Predictions of a model fitted to DFT (not simulated directly).

orthorhombic Cl7F14Mg6Rb9 (No. 69), at 300 K by ML-r2SCAN+rVV10 → isotopically pure lattice thermal conductivity 1.2 W/(m K)
CaTiTeO6 (P312), temperature: 300 by ML-r²SCAN → mean lattice thermal conductivity with one isotope of each element at 300 K by the Boltzmann equation in r2SCAN 7 W/(m K)
orthorhombic BaFe2GdO5 (No. 51), at 300 K by ML-r2SCAN+U → isotopically pure lattice thermal conductivity 3 W/(m K)
orthorhombic AsBe2InN4 (No. 31) by ML-r²SCAN → mean lattice thermal conductivity with one isotope of each element at 300 K by the Boltzmann equation in r2SCAN 23 W/(m K)
Ca16Ge15SiO48 (P-1), at 300 K by ML-r²SCAN → isotopically pure lattice thermal conductivity 6 W/(m K)
GdAl11N12 (Pmc21) by ML-r2SCAN+rVV10 → mean lattice thermal conductivity with one isotope of each element at 300 K by the Boltzmann equation in r2SCAN 55 W/(m K)
tetragonal Cd2NiO4 (No. 95) by ML-r²SCAN → mean lattice thermal conductivity with one isotope of each element at 300 K by the Boltzmann equation in r2SCAN 7 W/(m K)
triclinic rubidium metatitanate (No. 1), at 300 K by ML-r²SCAN → isotopically pure lattice thermal conductivity 1.0 W/(m K)